crystal, functional, remark, mass density ρ_m [g/cm^3]
amorphous SbTeS (atomic ratio Sb:Te:S = 8:86:6), ML-r2SCAN+rVV10, a learned potential made the glass, 5.7
amorphous Si24.6Ba5.9P4.2O65.4, ML-r2SCAN+rVV10, a learned potential made the glass, 2.9
amorphous Hf49Al27Zr24 oxynitride with 15% N, ML-r2SCAN+rVV10, a learned potential made the glass, 7.3
amorphous Si20.1Bi9.7Ga3.2Al2.9O64, ML-r2SCAN+rVV10, a learned potential made the glass, 4.4
amorphous B43Si41Mg16 oxide, ML-r2SCAN+rVV10, a learned potential made the glass, 2.2
amorphous Cu48Nb28Zr24 oxide, ML-r2SCAN+rVV10, a learned potential made the glass, 5.3
amorphous Hf54Si40Y6 oxynitride with 47% N, ML-r2SCAN+rVV10, a learned potential made the glass, 7.1
amorphous As5Gd70Sn19Se6, ML-r2SCAN+rVV10, a learned potential made the glass, 7.0
amorphous Si17.3Hf10.3Zr5.7O66.7, ML-r2SCAN+rVV10, a learned potential made the glass, 4.8
amorphous GaAsTeSe (atomic ratio Ga:As:Te:Se = 15:4:22:59), ML-r2SCAN+rVV10, a learned potential made the glass, 4.9
amorphous Zr30Ti25Hf23Ta22 oxide, ML-r2SCAN+rVV10, a learned potential made the glass, 6.7
amorphous Sn27.4In5.1Si1.7O65.8, ML-r2SCAN+rVV10, a learned potential made the glass, 6.4
amorphous ZrCuB (atomic ratio Zr:Cu:B = 49:21:30), ML-DFT (r2SCAN), a learned potential made the glass, 6.6
amorphous Ti23.6Al8.3Hf2.8O65.3, ML-r2SCAN+rVV10, a learned potential made the glass, 4.3
amorphous Hf24.1Al7.9Si4Zr3.6O30.8N29.6, ML-r2SCAN+rVV10, a learned potential made the glass, 7.9
amorphous Mg12.5Si11.3B10.1Ga6.4O59.8, ML-r2SCAN+rVV10, a learned potential made the glass, 2.9
amorphous ZrSiN (atomic ratio Zr:Si:N = 45:21:34), ML-DFT (r2SCAN), a learned potential made the glass, 5.7
amorphous CoFeB (atomic ratio Co:Fe:B = 35:33:32), ML-DFT (r2SCAN), a learned potential made the glass, 7.6
amorphous Bi84Ta16 oxide, ML-r2SCAN+rVV10, a learned potential made the glass, 8.5
amorphous La37Te36Zr27 oxide, ML-r2SCAN+rVV10, a learned potential made the glass, 5.6
amorphous Hf16.4Pb10.3La8Ti3.4O61.9, ML-r2SCAN+rVV10, a learned potential made the glass, 8.0
amorphous Zr28.4P4.2O67.4, ML-r2SCAN+rVV10, a learned potential made the glass, 5.1
amorphous Mg39.5Si7O53.5, ML-r2SCAN+rVV10, a learned potential made the glass, 2.9
amorphous GeSeS (atomic ratio Ge:Se:S = 28:43:29), ML-r2SCAN+rVV10, a learned potential made the glass, 3.5
amorphous Al38.1Mg6.2O40.7N15.1, ML-r2SCAN+rVV10, a learned potential made the glass, 3.1
amorphous Si13.5Al12.4Zr9.6O64.6, ML-r2SCAN+rVV10, a learned potential made the glass, 3.4
amorphous Ta19Zr6Hf5.1O69.8, ML-r2SCAN+rVV10, a learned potential made the glass, 7.6
amorphous Ge23.3Ti4.7Hf3.3Te2O66.7, ML-r2SCAN+rVV10, a learned potential made the glass, 4.3
amorphous Fe60Zr33B7, ML-DFT (r2SCAN), a learned potential made the glass, 7.1
amorphous Zr19.5Zn14.4In5.1O61, ML-r2SCAN+rVV10, a learned potential made the glass, 5.7
amorphous Ga23Zr18Ca4.1O15.4N39.5, ML-r2SCAN+rVV10, a learned potential made the glass, 5.2
amorphous Si17.1Zr15.4K1.7O65.8, ML-r2SCAN+rVV10, a learned potential made the glass, 3.6